Estimates from a network trained on simulations (not simulated directly)

Calculations on Mn2Rh3Sn [Cmmm, orthorhombic] with ML-r²SCAN yield an estimated band-gap energy of 0.00 eV.
With ML-r²SCAN, we obtain for HfZrAl [Pnma, orthorhombic] a bulk modulus of 109 GPa.
Calculations on perovskite CdHfO3 with ML-r2SCAN, quasi-harmonic to first order yield an αV/3 at 300 K (r2SCAN) of 7.0 ppm/°C.
With ML-r2SCAN+U and HSE06, we obtain for CoSnTeO6 [P-31c, trigonal] a static dielectric constant of 10.5.